At the ML-r2SCAN+rVV10 with HSE06 band edges level, cubic ZrMo$_{2}$(110)/tetragonal Pb$_{2}$ZrTiO$_{6}$(110) [perovskite (100)] (remark: this method failed a lab check) shows an electron barrier of 0.51 eV.
According to ML-r2SCAN+rVV10 with HSE06 band edges, tetragonal TaMoN(001)/orthorhombic MgGeN$_{2}$(010) (remark: this method failed a lab check) has an electron barrier of 1.60 eV.
According to ML-r2SCAN+rVV10 with HSE06 band edges, cubic ThTe(100)/tetragonal ZnSb$_{2}$O$_{6}$(100) (remark: this method failed a lab check) has an electron barrier of -0.70 eV.
According to ML-r2SCAN+rVV10 with HSE06 band edges, cubic LaNi$_{2}$(100)/orthorhombic Sr$_{3}$GeO(010) (remark: this method failed a lab check) has an electron barrier of 0.63 eV.
According to ML-r2SCAN+rVV10 with HSE06 band edges, TaN(10$\bar{1}$0) [P$\bar{6}$2m]/tetragonal GeO$_{2}$(110) (remark: this method failed a lab check) has an electron barrier of 0.17 eV.
According to ML-r2SCAN+rVV10 with HSE06 band edges, P63/mmc Zr3Al3C5(0001) on I-42d CuBS2(110) (remark: this method failed a lab check) has an electron barrier of 1.25 eV.
According to ML-r2SCAN+rVV10 with HSE06 band edges, Pnma NiGe(101) on Pm-3m SrTiO3(110), fit 2 (remark: this method failed a lab check) has an electron barrier of 0.21 eV.
At the ML-r2SCAN+rVV10 with HSE06 band edges level, orthorhombic HfGe$_{2}$(021)/orthorhombic SiSe$_{2}$(010) (remark: this method failed a lab check) shows an electron barrier of 0.79 eV.
According to ML-r2SCAN+rVV10 with HSE06 band edges, I4/mmm Pt2Si(101) on Pm-3m Ca3SnO(110) (remark: this method failed a lab check) has an electron barrier of 0.68 eV.
According to ML-r2SCAN+rVV10 with HSE06 band edges, orthorhombic LaRh(010)/monoclinic Mg$_{3}$P$_{2}$O$_{8}$(011) (remark: this method failed a lab check) has an electron barrier of 1.66 eV.
According to ML-r2SCAN+rVV10 with HSE06 band edges, cubic Sr$_{3}$SnO(110)/trigonal SiO$_{2}$(10$\bar{1}$0) (remark: this method failed a lab check) has an electron barrier of 2.48 eV.
According to ML-r2SCAN+rVV10 with HSE06 band edges, cubic Co(110)/cubic ScF$_{3}$(110) (remark: this method failed a lab check) has an electron barrier of 2.41 eV.